# A fitted model's guesses for known or invented materials

Calculations on orthorhombic K<sub>2</sub>CuAsSe<sub>4</sub> [Pmn2<sub>1</sub>, #31] with ML-r²SCAN+rVV10 yield a slope of E<sub>g</sub> versus pressure of -10 meV/GPa.

With ML-r²SCAN+rVV10, we obtain for orthorhombic Sr<sub>3</sub>InAs<sub>3</sub> [Cmce, #64] a slope of E<sub>g</sub> versus pressure of -14 meV/GPa.